{"formula": "Y5ZnSe4", "sg": "I4/m", "xc": "ML-HSE06", "predicted band gap [eV]": 0.00}
{"formula": "amorphous Si43Co20Sr20Mg17 oxide", "xc": "ML-r²SCAN", "remark": "a learned potential made the glass", "static dielectric constant": 8.5}
{"formula": "Tl (0001) on a B-terminated VB₂ (0001) substrate", "xc": "ML-r2SCAN+rVV10", "remark": "this method failed a lab check", "work of separation [J/m²]": 1.66}
{"formula": "bilayer of CrPTe₃", "xc": "ML-r2SCAN+rVV10", "remark": "this method failed a lab check", "work of separation [J/m²]": 0.315}
{"formula": "Ti₃Sb", "sg": "Pmc2₁", "xc": "ML-r2SCAN, quasi-harmonic to first order", "mean linear thermal expansion at 300 K by r2SCAN [10⁻⁶/K]": 10.1}
{"formula": "monolayer MoSSe (S side down) on Pb(100)", "xc": "ML-r2SCAN+rVV10 with HSE06 band edges", "remark": "this method failed a lab check", "electron barrier [eV]": 0.27}
{"formula": "Al", "sg": "P6₃/mmc", "case": "dilute Cu impurity", "xc": "ML-r²SCAN", "heat of solution from its element [eV]": -0.01}
{"formula": "(012) Rh₂IrB₂ surface", "sg": "P2/m", "xc": "ML-RPBE", "adsorption energy of C by RPBE [eV]": 2.12}
{"formula": "bilayer of NiInTlS₄", "xc": "ML-r2SCAN+rVV10", "remark": "this method failed a lab check", "work of separation [J/m²]": 0.392}
{"formula": "Al₀.₄₃₇₅Ga₀.₅₆₂₅As₀.₄₃₇₅P₀.₅₆₂₅/In₀.₂₅Al₀.₅₆₂₅Ga₀.₁₈₇₅As heterojunction, (001) orientation, at the in-plane lattice constant of GaAs", "xc": "ML-HSE06 with spin–orbit coupling", "remark": "this method failed a lab check", "electron barrier from the first layer into the second [eV]": 0.15}
{"formula": "Al₀.₈₇₅Ga₀.₁₂₅As₀.₂₅Sb₀.₇₅/MgSe₁₋ₓTeₓ (x = 0.3125) heterojunction, (001) orientation, at the in-plane lattice constant of InAs", "xc": "ML-HSE06 with spin–orbit coupling", "remark": "this method failed a lab check", "electron barrier from the first layer into the second [eV]": -0.09}
{"formula": "Au (111) on a K-terminated KMgF₃ (001) substrate", "xc": "ML-r2SCAN+rVV10", "remark": "this method failed a lab check", "work of separation [J/m²]": 0.35}
{"formula": "(110) MgTi₂Ga₂ surface", "sg": "P4/mbm", "xc": "an ML model of the study of adsorption in HSE06+D4 (starting from r2SCAN's structures)", "adsorption energy of CO by HSE06+D4 [eV]": -2.72}
{"formula": "Si (110) contacted by FeGe", "xc": "ML-r2SCAN with HSE06 band edges", "remark": "this method failed a lab check", "electron barrier [eV]": 0.45}
{"formula": "Ta₃ZnO", "sg": "Cmcm", "xc": "ML-r²SCAN", "shear modulus [GPa]": 89}
{"formula": "CaPd₂Ag", "sg": "P4/mmm", "xc": "ML-r²SCAN", "plasma frequency [eV]": 5.19}